Machine-learning estimates, not calculations

monoclinic ZrO2 (P21/c), Mg on Zr's site next to interstitial C; ML-predicted HSE; binding energy (positive if they attract) (Mg_Zr(-2) + C_i(0) → Mg_Zr–C_i(-2)) 0.76 eV
fluorite-type CaF2, silicon interstitial migration, net charge 0; ML-predicted r²SCAN; migration barrier 0.9 eV
sapphire (Al2O3), indium replacing aluminum complexed with iron replacing aluminum; ML-HSE (remark: shallow levels aren't counted); transition level above valence band (0/-1) 4.22 eV
zircon (ZrSiO4), strontium replacing zirconium complexed with potassium replacing zirconium; surrogate HSE; binding energy (positive if they attract) (between neutral defects) 0.24 eV
wurtzite GaN, tungsten interstitial migration, net charge +4; ML-predicted HSE; migration barrier 1.59 eV
4H-SiC (P63mc), interstitial oxygen complexed with germanium replacing carbon; ML-HSE; binding energy (positive if they attract) (Fermi level at the valence band's top) 0.91 eV
monoclinic ZnGaInO4 (P2/m), hafnium replacing indium complexed with calcium replacing gallium, chemically ordered alloy; ML-predicted HSE; binding energy (positive if they attract) (Fermi level at mid-gap) 0.44 eV
bixbyite Sc2O3, interstitial iron complexed with chlorine replacing oxygen; ML-HSE (remark: shallow levels aren't counted); transition level below conduction band (+4/+3) 4.47 eV
alpha-quartz SiO2 (P3221), scandium replacing silicon complexed with hafnium replacing silicon; surrogate HSE; binding energy (positive if they attract) (Hf_Si(0) + Sc_Si(0) → Hf_Si–Sc_Si(0)) 0.34 eV
β-Ga2O3 (C2/m), B on Ga's site next to N on O's site; ML-predicted HSE; binding energy (positive if they attract) (between neutral defects) 0.2 eV
cubic Cu2O (Pn-3m), interstitial hydrogen complexed with yttrium replacing copper; ML-estimated HSE; binding energy (positive if they attract) (between neutral defects) 0.7 eV
tetragonal SrTiO3 (I4/mcm), C on Ti's site next to Ti on Sr's site; ML-predicted HSE (remark: shallow levels aren't counted); transition level above valence band (+4/+3) 0.35 eV